Estimated by a model fitted to DFT

With ML-r2SCAN, we obtain for migration of interstitial Hf in CaF2 [Fm-3m] (fluorite-type, charge +2) a migration enthalpy of 1.91 eV.

Calculations on Y_Co bound to a nearest-neighbour Co vacancy in fluorite-type CoSi2 with ML-predicted r2SCAN yield a migration energy of 2.84 eV.

Calculations on the +1 state of interstitial Nb in ZrO2 (monoclinic) with ML-r2SCAN yield a migration barrier of 2.56 eV.

Calculations on Lu on the Ti site paired with a Ti vacancy carrying total charge -5 in TiO2 [P42/mnm] (rutile) with ML-predicted r2SCAN yield a migration energy of 2.13 eV.

Calculations on Cu(i) carrying total charge +2 in litharge-type SnO with ML-estimated HSE06 yield a migration barrier of 0.66 eV.

With ML-predicted r2SCAN, we obtain for N(i) in the +5 charge state in HfZrO4 [Pc] (ordered ferroelectric) a migration barrier of 1.6 eV.

Calculations on Lu in interstitial configuration carrying total charge +3 in HfO2 (monoclinic) with estimated r2SCAN yield a migration barrier of 2.28 eV.

Calculations on As hopping via vacancies in HfSiO4 [I41/amd] (zircon-type, on O's site, paired with a vacancy of O, charge +1) with ML-predicted HSE06 yield a migration barrier of 2.89 eV.

With ML-predicted r2SCAN, we obtain for Re migration by the interstitial mechanism in Al2O3 [C2/m] (θ-phase, charge +3) a migration barrier of 1.53 eV.

With ML-estimated HSE06, we obtain for interstitial Al with charge -1 in BN [F-43m] (zinc-blende) a migration barrier of 2.6 eV.

With ML-estimated HSE06, we obtain for the -1 state of Au_int in BeO [P63mc] (wurtzite) an activation energy for migration of 1.16 eV.

With ML-predicted HSE06, we obtain for Mn_int carrying total charge +2 in BAs [F-43m] (zinc-blende) a migration enthalpy of 1.9 eV.

With estimated r2SCAN, we obtain for interstitial Re diffusion in SiO2 [P3221] (α-quartz, charge +1) a migration energy of 1.29 eV.

With ML-HSE06, we obtain for the interstitial Ge atom [0] in ZnSe (zinc-blende) a rate-limiting migration barrier of 0.62 eV.

With ML-r2SCAN, we obtain for vacancy-assisted C on Zn sites (with V_Zn), q = 0 in ZnTe (zinc-blende) a hopping barrier for long-range diffusion of 2.22 eV.

With ML-estimated r2SCAN, we obtain for O_int [+2] in SiC [F-43m] (3C) a long-range migration barrier of 3.39 eV.

With ML-estimated r2SCAN, we obtain for P_O–V_O pair in charge state -1 in Y2O3 (bixbyite) a long-range migration barrier of 2.83 eV.

Calculations on interstitial Ga diffusion in Ge [Fd-3m] (diamond-cubic, charge +3) with surrogate r2SCAN yield a migration barrier of 0.79 eV.

Calculations on interstitial Sc diffusion in YF3 [Pnma] (orthorhombic, charge +3) with ML-estimated r2SCAN yield a migration energy of 1.88 eV.

With ML-estimated HSE06, we obtain for interstitially diffusing Ge with charge +4 in rutile SnO2 a kinetic barrier to long-range diffusion of 0.58 eV.

Calculations on the F interstitial in charge state -1 in Sc2O3 (bixbyite) with ML-predicted r2SCAN yield a migration enthalpy of 1.54 eV.

Calculations on interstitial Cu diffusion in MgO [Fm-3m] (rock-salt, charge +2) with estimated r2SCAN yield a migration barrier of 0.71 eV.

Calculations on the +5 state of Ta atom at an interstitial site in ZrSiO4 (zircon-type) with estimated r2SCAN yield a kinetic barrier to long-range diffusion of 1.13 eV.

Calculations on interstitially diffusing B in charge state -1 in wurtzite ZnO with ML-estimated HSE06 yield an activation energy for migration of 1.39 eV.